Values estimated by a neural network for possibly hypothetical materials.

When CuHf2Zn4 in P1, no. 1 is calculated with ML-r²SCAN, the resistivity–mean free path product along the worst axis is 26.2 ×10⁻¹⁶ Ω m². When VWNiPt3 in Pmmn is calculated with ML-r²SCAN, the resistivity–mean free path product along the worst axis is 30.5 ×10⁻¹⁶ Ω m². When AuTi4N3 in P63/mmc is calculated with ML-r²SCAN, the resistivity–mean free path product along the worst axis is 23.8 ×10⁻¹⁶ Ω m². We ran ML-r²SCAN on BaCo2Pd5 in Immm, no. 71 and found that its resistivity–mean free path product along the worst axis is 26.1 ×10⁻¹⁶ Ω m². When La2Cu5Ga in Cmcm is calculated with ML-r²SCAN, the resistivity–mean free path product along the worst axis is 26.0 ×10⁻¹⁶ Ω m². We ran ML-r²SCAN on Ni2SnY2 in P4/mbm, no. 127 and found that its resistivity–mean free path product along the worst axis is 20.3 ×10⁻¹⁶ Ω m². We ran ML-r²SCAN on In4TaW3 in Pmmm, no. 47 and found that its resistivity–mean free path product along the worst axis is 33.6 ×10⁻¹⁶ Ω m². We ran ML-r²SCAN on PtRu2Sc3 in P-3m1, no. 164 and found that its resistivity–mean free path product along the worst axis is 13.6 ×10⁻¹⁶ Ω m².